Estimates for ideal, clean interfaces

At the ML-estimated r2SCAN+rVV10 level, P63/mmc Mg(0001) on P6/mmm La10Si8O3(10-10) shows a separation work of 1.3 J/m^2.
According to ML-estimated r2SCAN+rVV10, fcc Pd(111)/β-Ba₂TiO₄(001) (remark: this method failed a lab check: work of separation) has a separation work of 0.9 J/m^2.
According to ML-estimated r2SCAN+rVV10, monoclinic CoGe(001)/zinc-blende ZnTe(110) (remark: this method failed a lab check: work of separation) has a separation work of 1.4 J/m^2.
At the ML-estimated r2SCAN+rVV10 level, tetragonal TaMoN(001)/cubic Pd₁₆S₇(110) shows a separation work of 2.1 J/m^2.
According to ML-estimated r2SCAN+rVV10, P63/mmc Nb4AlC3(0001) on P63/mcm Y5Si3(0001) has a separation work of 3.3 J/m^2.
According to ML-estimated r2SCAN+rVV10, NaCl-type ErAs(100)/antifluorite Rh₂P(110) has a separation work of 2 J/m^2.
According to ML-estimated r2SCAN+rVV10, P63/mmc Ho(0001) on Cmcm NiB(111) has a separation work of 3.7 J/m^2.
According to ML-estimated r2SCAN+rVV10, cubic TiW(110) [bcc (110)]/hexagonal MoTe₂(0001) (remark: this method failed a lab check: work of separation) has a separation work of 1.5 J/m^2.
At the ML-estimated r2SCAN+rVV10 level, tetragonal NbPd₃(101)/hcp Tl(10-11) shows a separation work of 2.4 J/m^2.
At the ML-estimated r2SCAN+rVV10 level, tetragonal CuInS₂(110)/cubic Rb₃AuO(110) shows a separation work of 0.9 J/m^2.
At the ML-estimated r2SCAN+rVV10 level, L12 NbRh₃(110)/rhombohedral CuAlO₂(01-12) (remark: this method failed a lab check: work of separation) shows a separation work of 1.6 J/m^2.
At the ML-estimated r2SCAN+rVV10 level, the Ni(001)–B-terminated aluminium diboride-structured NbB₂(0001) interface (remark: this method has passed no lab check, and failed one on pairs that react) shows an ideal work of separation (W_sep) of 5 J/m^2.